Surrogate-model predictions

1. β-Ga2O3, In in place of one Ga atom next to interstitial Co: surrogate HSE06 association energy for In_Ga(0) + Co_i(+1) → In_Ga–Co_i(+1) -0.01 eV